Estimates from a network trained on simulations for possibly hypothetical materials.

* (210)-oriented Ti$_{3}$Si surface in P-4m2, tetragonal: ML-r2SCAN+rVV10 workfunction 3.90 eV
* (001)-oriented Mn$_{11}$V$_{3}$N$_{14}$ surface in C2, monoclinic: ML-r²SCAN workfunction 4.09 eV